Estimated by a model fitted to DFT

## ZrSiO4(100) [I4_1/amd]/MgAl2C2(0001) [P-3m1] interface
ML-estimated r2SCAN+rVV10 results
work of separation: 1.3 J/m²

## MgAg(100) [Pm-3m]/LiPb(01-12) [R-3m] interface
ML-estimated r2SCAN+rVV10 results
work of separation: 1.28 J/m²

## Tm(0001) [P6_3/mmc]/Ir(110) [Fm-3m] interface
ML-estimated r2SCAN+rVV10 results
work of separation: 5.46 J/m²

## Pm-3m NbIr3(111) on Fm-3m CoSi2(111)
ML-estimated r2SCAN+rVV10 results
work of separation: 4.31 J/m²